crystal  symmetry  case  functional  result
Al8As4P3N  Pbca  -  ML-r2SCAN+rVV10  m<sub>h</sub>* 0.68 m_0
C2H8Li2N8O8  C2/c  -  ML-r2SCAN+rVV10  m<sub>h</sub>* 9.0 m_0
La<sub>4</sub>N<sub>2</sub>Te<sub>2</sub>S  C2/m  -  ML-r2SCAN  m<sub>h</sub>* 0.65 m_0
Zn<sub>4</sub>In<sub>3</sub>AlP<sub>4</sub>Se<sub>4</sub>  R3m  carriers: both  ML-HSE06 with spin-orbit coupling where it matters, averaged at 300 K  HSE06 mean hole effective mass m<sub>h</sub>* 0.52 m_0
IBrF  P1  -  ML-r2SCAN+rVV10  m<sub>h</sub>* 1.65 m_0
Sr<sub>3</sub>Te<sub>2</sub>S  P-3m1  -  ML-r2SCAN+rVV10  m<sub>h</sub>* 0.68 m_0
BaLuTi<sub>4</sub>O<sub>7</sub>  P321  -  ML-r2SCAN+U  m<sub>h</sub>* 3.4 m_0
LiAl(SeO<sub>4</sub>)<sub>2</sub>  C2  -  ML-r2SCAN  m<sub>h</sub>* 6.5 m_0